Values estimated by a neural network for materials that may not exist

Formula, Symmetry, Functional, Result
Na2BeGe, Cmcm, ML-r²SCAN+rVV10, cohesive energy 2.59 eV/atom
Fe2CuAgSn4O12, F-43m, ML-r²SCAN+U, hydrostatic bulk modulus 173 GPa
RbHgScS3, Cmcm, ML-r2SCAN, r2SCAN band gap before spin-orbit correction 2.14 eV
MgAg2SbSe4, I222, ML-r²SCAN+rVV10, 650 nm reflectance 27.5 %
hexagonal Ru(0001) grown on orthorhombic YGe(010), -, ML-r²SCAN+rVV10, work function of Ru minus that of YGe 2.29 eV
LaGa2Se4, Cmcm, ML-r2SCAN, maximum plasma frequency 3.67 eV
Ba2BeS3, Cmcm, ML-r²SCAN+rVV10 shifted to the HSE06 gap, long-wavelength refractive-index anisotropy 0.052
Zr5Sn2Si2, Cmce, ML-r2SCAN, Young's modulus 148 GPa
LaNiIn4, Cmcm, ML-r2SCAN, bulk resistivity × electron mean free path 20.1 ×10⁻¹⁶ Ω m²
CsRbVTe3, C2/m, ML-r²SCAN+rVV10, ZPE 18.5 meV atom⁻¹
BaCuMnTe3, Cmcm, ML-r²SCAN+rVV10, maximum plasma frequency 2.38 eV
ErBi2O4Cl, P4/mmm, ML-r²SCAN shifted to the HSE06 gap, real refractive index (589 nm) 2.30